# Neural-network predictions for materials that may not exist (not simulated directly)

## amorphous S67Zn19Zr9Si5 oxynitride with 38% N
ML-r2SCAN+rVV10 results
remark: a learned potential made the glass
E: 74 GPa